Surrogate-model predictions

crystal & functional & ideal work of separation (W_sep) [J/m²] \\
\hline
Fm-3m NiO(100) on Pnnm CaCl2(010) & estimated r²SCAN+rVV10 & 0.37 \\
Pm-3m Cu3Au(111) on Pm-3m TmIn3(100) & estimated r²SCAN+rVV10 & 2.38 \\